## Sc(0001) on NaCl(001) (rock salt structure)
ML-r2SCAN+rVV10 results
remark: this method failed a lab check
work of interfacial separation per unit area: 0.5 J/m^2

## V(110) on MoSi2(101) (molybdenum disilicide structure)
ML-r2SCAN+rVV10 results
remark: this method failed a lab check
work of interfacial separation per unit area: 4.8 J/m^2

## Co (0001) on TaB (111)
ML-r2SCAN+rVV10 results
remark: this method failed a lab check
work of interfacial separation per unit area: 4.7 J/m^2

## Pd(111) on Si-ended Mo5Si3(110) (W5Si3 structure)
ML-r2SCAN+rVV10 results
remark: this method failed a lab check
work of interfacial separation per unit area: 4.0 J/m^2

## TiAl (101) on ZnWO4 (010)
ML-r2SCAN+rVV10 results
remark: this method failed a lab check
work of interfacial separation per unit area: 1.7 J/m^2

## Ta (110) on ZrSi (210)
ML-r2SCAN+rVV10 results
remark: this method failed a lab check
work of interfacial separation per unit area: 3.8 J/m^2

## Bi(0001) on Al-ended LiAlO2(101) (γ-LiAlO2 structure)
ML-r2SCAN+rVV10 results
remark: this method failed a lab check
work of interfacial separation per unit area: 0.4 J/m^2

## Sb(0001) on VSi2(11−21) (C40 structure)
ML-r2SCAN+rVV10 results
remark: this method failed a lab check
work of interfacial separation per unit area: 1.0 J/m^2

## Cr (110) on B-terminated VB2 (0001)
ML-r2SCAN+rVV10 results
remark: this method failed a lab check
work of interfacial separation per unit area: 5.2 J/m^2

## Zn (0001) on Ti-terminated Ti5Si3 (0001)
ML-r2SCAN+rVV10 results
remark: this method failed a lab check
work of interfacial separation per unit area: 2.7 J/m^2

## CuZn (110) on WSi2 (001)
ML-r2SCAN+rVV10 results
remark: this method failed a lab check
work of interfacial separation per unit area: 2.9 J/m^2

## Ba (110) on Ti-terminated Ti5Si3 (10−11)
ML-r2SCAN+rVV10 results
remark: this method failed a lab check
work of interfacial separation per unit area: 1.7 J/m^2

## Pt (001) on Si-terminated Ti3SiC2 (0001)
ML-r2SCAN+rVV10 results
remark: this method failed a lab check
work of interfacial separation per unit area: 5.1 J/m^2

## Pt (111) on Ta-terminated tungsten carbide-structured TaN (10−12)
ML-r2SCAN+rVV10 results
remark: this method failed a lab check
work of interfacial separation per unit area: 5.3 J/m^2

## Ag (111) on YF3 (001)
ML-r2SCAN+rVV10 results
remark: this method failed a lab check
work of interfacial separation per unit area: 0.5 J/m^2

## Al (001) on ZnO (11−20)
ML-r2SCAN+rVV10 results
remark: this method failed a lab check
work of interfacial separation per unit area: 1.7 J/m^2

## Ba (110) on β-silicon nitride-structured Si3N4 (10−10)
ML-r2SCAN+rVV10 results
remark: this method failed a lab check
work of interfacial separation per unit area: 2.3 J/m^2

## Os (0001) on BaO (001)
ML-r2SCAN+rVV10 results
remark: this method failed a lab check
work of interfacial separation per unit area: 1.0 J/m^2

## Cu3Au (111) on MoN-terminated MoN (11−20)
ML-r2SCAN+rVV10 results
remark: this method failed a lab check
work of interfacial separation per unit area: 2.7 J/m^2

## Sb(0001) on MoO3(100) (molybdite structure)
ML-r2SCAN+rVV10 results
remark: this method failed a lab check
work of interfacial separation per unit area: 0.4 J/m^2

## Bi (0001) on Hf-terminated SrHfO3 (010)
ML-r2SCAN+rVV10 results
remark: this method failed a lab check
work of interfacial separation per unit area: 0.4 J/m^2

## Au (001) on ZnF2 (100)
ML-r2SCAN+rVV10 results
remark: this method failed a lab check
work of interfacial separation per unit area: 0.4 J/m^2

## Os (0001) on V-terminated V3Si (001)
ML-r2SCAN+rVV10 results
remark: this method failed a lab check
work of interfacial separation per unit area: 5.2 J/m^2

## Ti (0001) on Sn-terminated CaSnO3 (010)
ML-r2SCAN+rVV10 results
remark: this method failed a lab check
work of interfacial separation per unit area: 4.9 J/m^2